Formula & Space group & Case & Theory & Remark & Result \\
\hline
Na₄SnTe₄ & P2₁2₁2₁, No. 19 & - & ML-HSEsol & - & static dielectric constant 10 \\
Fm3̄m Mg₂Si(111) deposited on Fm3̄m MgSe(100) & - & - & ML-r²SCAN+rVV10 with HSE06 band edges & - & valence-band offset (Mg₂Si minus MgSe) 1.8 eV \\
Al₀.₂₅Ga₀.₇₅N–Mg₀.₂₅Cd₀.₂₅Zn₀.₅O heterointerface, strained to AlN (101̄0) & - & - & ML-HSE06 + SOC & this method failed a lab check & valence-band offset (Al₀.₂₅Ga₀.₇₅N minus Mg₀.₂₅Cd₀.₂₅Zn₀.₅O) -0.1 eV \\
SrCuScSe2S & Cmcm & F on S's site & ML-HSE & further charges may be stable & (0/+1) level relative to the valence band maximum 1.6 eV \\
RbBaScSnSe₄ & P1̄, No. 2 & - & ML-HSE06 with spin-orbit coupling & - & predicted band gap 1.8 eV \\
Rh(001) deposited on ZrO₂(1̄11) (baddeleyite type) & - & - & ML-r²SCAN+rVV10 with HSE06 band edges & - & Schottky barrier height for electrons 2.0 eV \\
Y₃RhGa₃ & Cmcm, No. 63 & Yᵢ diffusion, path: the easiest & ML-r²SCAN on a learned potential's paths & - & barrier height for migration 0.6 eV \\
Ge₀.₂₄Sb₀.₁₈S₀.₅₈ glass & - & - & an ML model of a learned potential & - & mass per unit volume 3.5 g cm⁻³ \\
ordered Sc₂Se₀.₅S₂.₅ & C2/m, No. 12 & H at an interstitial site (Hᵢ) & ML-DD-RSH-CAM & further charges may be stable & (0/+1) level relative to the valence band maximum 1.3 eV \\
MgZn2Cr4As2S12 & Fd-3m & - & ML-r²SCAN & - & predicted band gap 0.3 eV \\
SrLaScTe₄ & P2/m, No. 10 & 300 K & ML-r²SCAN+rVV10 & - & lattice thermal conductivity without isotope scattering 2.6 W/(m·K) \\
ZrBe on amorphous HfSiO4 with 7 O/nm² between them & - & - & ML-r²SCAN & a learned potential made the glass; this method failed a lab check & effective gate work function φm,eff 3.9 eV \\
HfH₂ on an AlN(0001) substrate & - & - & ML-r²SCAN & - & interface energy E_int 2.1 J m⁻² \\
Bi₂Ti₂O₇ & C2/m, No. 12 & vanadium substitutional on Ti & ML-HSE & further charges may be stable & (0/+1) level relative to the valence band maximum 2.2 eV \\
ZnS₀.₁₈₇₅Se₀.₈₁₂₅–In₀.₀₆₂₅Ga₀.₉₃₇₅As heterointerface, strained to GaAs (001) & - & - & ML-HSE06 + SOC & this method failed a lab check & valence-band offset (ZnS₀.₁₈₇₅Se₀.₈₁₂₅ minus In₀.₀₆₂₅Ga₀.₉₃₇₅As) -1.0 eV \\
P42/mnm IrO2(100) on Fm-3m K2Te(110), fit 2 & - & - & ML-r²SCAN+rVV10 with HSE06 band edges & this method failed a lab check & Schottky barrier height for electrons 1.2 eV \\
CsSbF6 & P42/mcm & (102) surface, from the bulk band edges & ML-HSE & - & valence band maximum below the vacuum level 11.2 eV \\
Mg2Zn3SeS4 & Imm2 & (132) surface & ML-r²SCAN & - & valence band maximum below the vacuum level 6.4 eV \\
amorphous Sn₀.₉Hf₀.₁O₁.₂₂N₀.₅₂ in contact with MoS₂ monolayer & - & - & ML-r²SCAN with hybrid band edges & a learned potential made the glass; this method failed a lab check & conduction band offset (CBO, Sn₀.₉Hf₀.₁O₁.₂₂N₀.₅₂ relative to MoS₂) -0.2 eV \\
ZrGe₄O₁₀ & P1̄, No. 2 & - & ML-PBEsol+U & - & static dielectric constant 17 \\
BeMgSn₂P₄ & I4̄, No. 82 & Be/Mg site exchange, charge: 0 & ML-r²SCAN & - & formation energy of a close antisite pair 0.0 eV \\
Li₂AgPO₄ & I4̄2m, No. 121 & - & ML-r²SCAN & - & hole effective mass 2.3 m₀ \\
Pd₃Sb & Pmmn, No. 59 & - & ML-r²SCAN & - & predicted band gap 0.0 eV \\
La₄Hf₃O₁₂ & P1, No. 1 & - & ML-r²SCAN & - & hole effective mass 8 m₀ \\